Learned estimates of DFT results for materials that may not exist:

Crystal & Symmetry & System & Functional & Result \\
\hline
(110)-oriented Hf$_5$Bi$_4$ surface & I4/m, No. 87 & - & ML-r²SCAN & energy of nitrogen adsorption with the regularized-restored SCAN (r²SCAN) functional -1.8 eV \\
(0001)-oriented Rh$_2$Be$_2$Sn surface & P31m, No. 157 & - & ML-RPBE & DFT-RPBE CO adsorption energy -1.3 eV \\
(10-11)-oriented TiTa$_3$Mn$_8$ surface & P3m1, No. 156 & - & ML-r²SCAN & energy of fluorine adsorption with the regularized-restored SCAN (r²SCAN) functional -2.3 eV \\
(001)-oriented CoSc$_5$Al$_6$ surface & Immm, No. 71 & - & an ML model of the study of adsorption in HSE06 (starting from r2SCAN's structures) & N adsorption energy (HSE06) -2.2 eV \\
(10-10)-oriented aluminum phosphide surface & P6$_3$mc, No. 186 & - & ML-RPBE & E$_{ad}$ of N using RPBE 1.0 eV \\
(201)-oriented Sc$_3$Sn$_4$ surface & Cmmm, No. 65 & - & an ML model of the study of adsorption in HSE06 (starting from r2SCAN's structures) & N adsorption energy (HSE06) -1.1 eV \\
ZrZn2Al & P4/mmm & (110) surface & ML-BEEF-vdW, on RPBE's structures & BEEF-vdW adsorption energy of OOH 2.1 eV \\
Nd2Co2Si2C & C2/m & (001) surface & an ML model of the study of adsorption in HSE06 (starting from r2SCAN+rVV10's structures) & adsorption energy E$_{ads}$ of CO calculated with the HSE06 hybrid functional -1.4 eV \\
Ca2Hg2N & R-3m & (0001) surface & an ML model of the study of adsorption in HSE06+D4 (starting from r2SCAN's structures) & OH adsorption energy (HSE06+D4) 0.1 eV \\
VMn3C & P4/mmm & (111) surface & an ML model of the study of adsorption in HSE06 (starting from r2SCAN's structures) & H adsorption energy (HSE06) -1.0 eV \\
(201)-oriented CsRb$_3$CaP surface & P4/nmm, No. 129 & - & an ML model of the study of adsorption in HSE06 (starting from r2SCAN's structures) & Cl adsorption energy (HSE06) -2.4 eV \\
(100)-oriented calcium gallate surface & Fd-3m, No. 227 & - & an ML model of the study of adsorption in HSE06 (starting from r2SCAN's structures) & adsorption energy E$_{ads}$ of NH$_3$ calculated with the HSE06 hybrid functional -1.0 eV \\
(100)-oriented lutetium manganite surface & Pnma, No. 62 & - & an ML model of the study of adsorption in HSE06 (starting from r2SCAN's structures) & adsorption energy E$_{ads}$ of H$_2$O calculated with the HSE06 hybrid functional -1.0 eV \\
(10-10)-oriented sulfur surface & P3$_1$21, No. 152 & - & ML-RPBE & E$_{ad}$ of C using RPBE 4.2 eV \\
(0001)-oriented Zr$_3$Ta$_2$Si$_3$ surface & P6$_3$/mcm, No. 193 & - & ML-r²SCAN & r2SCAN E$_{ad}$(CO) -3.2 eV \\
NiPdGe4 & P2/c & (100) surface & an ML model of the study of adsorption in HSE06 (starting from r2SCAN's structures) & S adsorption energy (HSE06) -0.3 eV \\
(20-23)-oriented W$_2$AlC surface & P6$_3$/mmc, No. 194 & - & ML-r²SCAN & energy of nitrogen adsorption with the regularized-restored SCAN (r²SCAN) functional -1.7 eV \\
(100)-oriented Ti$_3$Mn$_2$Fe$_{10}$Pt$_6$ surface & Aea2, No. 41 & - & ML-RPBE & E$_{ad}$ of H using RPBE -0.5 eV \\
B₂CuNi₂(111) surface & P4/mbm, no. 127 & - & an ML model of the study of adsorption in HSE06 (starting from r2SCAN's structures) & H adsorption energy (HSE06) -0.6 eV \\
AuB & Pnma & (210) surface & ML-RPBE & E$_{ad}$ of O using RPBE -0.3 eV \\
(100)-oriented La$_2$Y$_3$Pd$_2$ surface & C2/m, No. 12 & - & ML-r²SCAN & r2SCAN E$_{ad}$(NH$_3$) -1.0 eV \\
(100)-oriented Co$_{13}$Ni$_{16}$ surface & I-43m, No. 217 & - & an ML model of the study of adsorption in HSE06+D4 (starting from r2SCAN's structures) & CO adsorption energy (HSE06+D4) -1.9 eV \\
(221)-oriented Fe$_5$Ni$_3$ surface & Cmmm, No. 65 & - & ML-RPBE & E$_{ad}$ of N using RPBE -0.6 eV \\
(111)-oriented Zr$_2$FeCo surface & P4/mmm, No. 123 & - & ML-r²SCAN & r2SCAN E$_{ad}$(CO) -2.8 eV \\